Estimates from a network trained on simulations for known or invented materials (not simulated directly):

formula  space group  system  method  remark  result
Ga2Se3  #9  point defect Mg_Ga  ML-HSE06  further charges may be stable  (0/−) thermodynamic transition level above the valence band edge 0.35 eV
PbThO3  #87  -  ML-HSE06  -  predicted band gap 3.28 eV
amorphous 85SiO2–15TiO2 (mol%)  -  -  ML-HSE06  a learned potential made the glass  predicted band gap including tail states 5.29 eV
β-Al0.25In0.5Ga1.25O3/β-AlxIn1−xGaO3 (x = 0.5) interface, (001) orientation, at the in-plane lattice constant of β-Ga2O3  -  -  an ML model of a dielectric-dependent hybrid + SOC  this method failed a lab check  conduction-band edge of β-Al0.5In0.5GaO3 above that of β-Al0.25In0.5Ga1.25O3 0.16 eV
AlxGa1−xSb (x = 0.3125)/InxAl1−xSb (x = 0.0625) interface, (001) orientation, at the in-plane lattice constant of InP  -  -  ML-HSE06 + SOC  this method failed a lab check  conduction-band edge of In0.0625Al0.9375Sb above that of Al0.3125Ga0.6875Sb -0.13 eV
amorphous Si87Sc13 oxide  -  -  ML-r²SCAN+rVV10  a learned potential made the glass  elastic modulus 66 GPa
Ba16Mo16O87Se  Cm  -  ML-r²SCAN+rVV10  -  predicted band gap 3.02 eV
MnFe3S5  #63  -  ML-r²SCAN+U  -  hole effective mass 2.77 m_e